crystal & space group & functional & remark & estimated onset–gap separation (E_onset − E_gap) [eV] \\
\hline
rhombohedral Bi2GeTe4 & R-3m & ML-r2SCAN shifted to the HSE06 gap + SOC & - & 0.083 \\
tetragonal RuInNiLaO6 & P4_2 & ML-r2SCAN shifted to the HSE06 gap & - & 0.076 \\
Sm(OH)2Cl & P21/m & ML-r2SCAN shifted to the HSE06 gap & 4f levels left out & 0.575 \\
Mg2InO2(AsO4) & C2/c & ML-r2SCAN shifted to the HSE06 gap & - & 0.174 \\
monoclinic PaKOBr4 & C2/m & ML-r2SCAN+rVV10 shifted to the HSE06 gap & - & 0.175 \\
triclinic HgCs2Sb4S8 & P-1 & ML-r2SCAN+rVV10 shifted to the HSE06 gap & - & 0.180 \\
Na6Re2HBr13 & P-1 & ML-r2SCAN+rVV10 shifted to the HSE06 gap & - & 0.120 \\
rhombohedral PuBi3K3Te8 & R-3m & ML-r2SCAN+rVV10 shifted to the HSE06 gap & - & 0.273 \\
monoclinic Ag3In2P3O12 & C2/c & ML-r2SCAN shifted to the HSE06 gap & - & 1.109 \\
monoclinic UFeCl6 & Cc & ML-r2SCAN+U+rVV10 shifted to the HSE06 gap & - & 0.121 \\
C5H3CuN5Pd2 & C2/c & ML-r2SCAN+rVV10 shifted to the HSE06 gap & - & 0.067 \\
triclinic NbRbH2Br8 & P-1 & ML-r2SCAN+rVV10 shifted to the HSE06 gap & - & 0.091 \\